Estimates, from a fitted model

What's the ML-estimated static relative permittivity of MgHg2SeO6? It's 11.
Sample: Fe3H7O8. Known ML-estimated static dielectric constant: 19.4.
Thanks — so CsZnVO4 has an ML-estimated static relative permittivity of 10.0, right?
Keep in mind that the ML-estimated static dielectric constant of TbFeWO6 is 35.6.
OK so SrHf0.8Ti0.2O3 has an ML-estimated static dielectric constant ε(0) of 36.4.
# ML-estimated static dielectric constant of Pb3ZrO8: 19
For the model, Gd12Tm6TiO29 gets an ML-estimated static dielectric constant of 24.1.